Estimates, from a fitted model

# ML-estimated unit-cell parameter a [nm]; ML-estimated bulk modulus [gigapascals]
cubic Mn2In0.95CoPb0.05 (F-43m, #216), 0.64, 108
cubic FeScRbF6 (Fd-3m, #227), 0.94, 59
tetragonal HoTm2O2 (I4/mmm, #139), 0.413, 97
GeRh2O4 (Fd-3m), 0.83, 210
Ge0.04V0.96 (Im-3m), 0.421, 168
LaPt2.9Ge1.1 (P4/nmm), 0.521, 144
hexagonal Mg0.91Co0.09O (P63mc, #186), 0.417, 164
tetragonal Na2P4Pd3O14 (P4/n, #85), 0.79, 41.4
Mg0.6Co0.2Ni0.8O2 (R-3m), 0.68, 171
trigonal Sn2TiSr3O9 (P-3m1, #164), 0.505, 159
cubic ClRuScTa (Pm-3m, #221), 0.420, 107
tetragonal Dy0.3Ta5Si2.7 (I4/mcm, #140), 0.77, 208
MgGa1.8Al0.2O4 (Fd-3m), 0.83, 185
hexagonal GdSiGe (P63/mmc, #194), 0.415, 83
rhombohedral Cd6Sb5 (R-3c, #167), 0.92, 45.2
Zn2Pt3Au (R-3m), 0.352, 199
hexagonal PdTmSb (P6/mmm, #191), 0.64, 100
trigonal Be2NaK3F8 (P-3m1, #164), 0.63, 34.1
hexagonal SnTlDy (P63mc, #186), 0.458, 56
cubic Ni4BaSb12 (Im-3, #204), 0.99, 80
Cs3LuCl6 (Fm-3m), 1.11, 17.0
hexagonal Pt0.012Cu0.588In0.24Sn0.16 (P63/mmc, #194), 0.630, 94
cubic Ga3Te2 (P4132, #213), 0.89, 37.2
cubic TiFe1.86Ni0.14Al (Fm-3m, #225), 0.624, 176
rhombohedral LiO12Sb3Ti2 (R-3c, #167), 0.63, 148
cubic Er2CaO4 (Fd-3m, #227), 0.95, 126
Co0.62Sn0.38 (Fm-3m), 0.576, 155
cubic Co3O3Ge (Fd-3m, #227), 0.86, 165
tetragonal FeV2Na2O7 (P-421m, #113), 0.85, 64
hexagonal Gd0.13Ce0.87Ni3 (P63/mmc, #194), 0.542, 130
cubic Sc4InAgS8 (F-43m, #216), 1.08, 81
tetragonal MnKCs2O6 (I4/mmm, #139), 0.74, 27.7